Machine-learning estimates, not calculations

## ZrSiO4 in I41/amd, Sn migration by the interstitial mechanism, zircon-type, charge +2
ML-estimated HSE06 results
migration barrier: 0.8 eV

## 3C-silicon carbide, migration of the Ti interstitial, neutral charge state
ML-predicted r²SCAN results
migration barrier: 2.3 eV

## bcc molybdenum, Mo-vacancy-assisted migration of Mo-site Nb
estimated r²SCAN results
migration barrier: 1.5 eV

## garnet YAG, migration of the Ru interstitial, 1+ charge state
estimated r²SCAN results
migration barrier: 0.92 eV